Surrogate-model predictions

According to ML-r2SCAN+rVV10, rhombohedral trinickel diselenide (10-11) on an orthorhombic thallium iodide (111) substrate (remark: this method failed a lab check: work of separation) has a work of separation of 0.48 J/m².